Surrogate-model predictions

Within surrogate r2SCAN+rVV10, rhombohedral RbHoSe2(10-14) with a fcc Cu(110) overlayer (remark: this method failed a lab check: work of separation) is found to have a work of separation (WoS) of 1.1 J/m^2.

the Bi(0001)–Pt-terminated PtCoO2(0001) interface was studied in surrogate r2SCAN+rVV10 (remark: this method has passed no lab check, and failed one on pairs that react), where its interfacial cleavage energy equals 2.8 J/m^2.

chalcopyrite CaGeN2(001) with a rhombohedral BiFeO3(11-20) overlayer was studied in surrogate r2SCAN+rVV10, where its work of separation (WoS) equals 2.6 J/m^2.

hexagonal WC(11-20) with a TiSi2(111) [Fddd] overlayer was studied in surrogate r2SCAN+rVV10, where its work of separation (WoS) equals 3.5 J/m^2.

Within surrogate r2SCAN+rVV10, Cmcm DyCl3(001) on Pnnm InS(100) is found to have a work of separation (WoS) of 0.3 J/m^2.

Within surrogate r2SCAN+rVV10, tetragonal CuGaSe2(110) with a cubic AlP(110) overlayer is found to have a work of separation (WoS) of 1.7 J/m^2.

Within surrogate r2SCAN+rVV10, tetragonal LaCuOS(102) with a Cu3Au-type VIr3(100) overlayer (remark: this method failed a lab check: work of separation) is found to have a work of separation (WoS) of 2.7 J/m^2.

Fd-3m HfW2(110) on Pnma LaGaO3(100) was studied in surrogate r2SCAN+rVV10 (remark: this method failed a lab check: work of separation), where its work of separation (WoS) equals 3.2 J/m^2.

Within surrogate r2SCAN+rVV10, P21/m ZrS3(001) on F-43m ScPtSb(110) is found to have a work of separation (WoS) of 0.9 J/m^2.

ilmenite-type CaSnO3(0001) with a cubic BP(111)B overlayer was studied in surrogate r2SCAN+rVV10, where its work of separation (WoS) equals 0.9 J/m^2.

Within surrogate r2SCAN+rVV10, the Pt3Sn(111)–CaWO4(112) interface (remark: this method failed a lab check: a work of adhesion's change between two substrates) is found to have an interfacial cleavage energy of 0.7 J/m^2.

Within surrogate r2SCAN+rVV10, B1 TbTe(100) with an orthorhombic CoB(110) overlayer is found to have a work of separation (WoS) of 2.1 J/m^2.

Within surrogate r2SCAN+rVV10, hexagonal NiAs(10-11) with a hexagonal close-packed Lu(10-11) overlayer is found to have a work of separation (WoS) of 3.9 J/m^2.

Within surrogate r2SCAN+rVV10, Pm-3m TiTc(110) on C2/c ZnSiO3(110) (remark: this method failed a lab check: work of separation) is found to have a work of separation (WoS) of 2.1 J/m^2.

Within surrogate r2SCAN+rVV10, sillenite-type Bi12SiO20(100) with a sillenite-type Bi12GeO20(100) overlayer is found to have a work of separation (WoS) of 1.1 J/m^2.

matlockite-type BaHCl(101) with a cubic TaIr3(100) overlayer was studied in surrogate r2SCAN+rVV10 (remark: this method failed a lab check: work of separation), where its work of separation (WoS) equals 1.4 J/m^2.